Task: estimate the ML-r2SCAN result for lanthanum yttrium nickel phosphide (LaYNiP$_{2}$) in P6$_{3}$mc.
Answer: ε″ (interband, 1.25 eV) 17.0

Q: What does ML-r2SCAN give for the Y-Fe-Sn compound YFeSn$_{2}$ in Cmcm?
A: The maximum plasma energy ħω_p is 2.82 eV.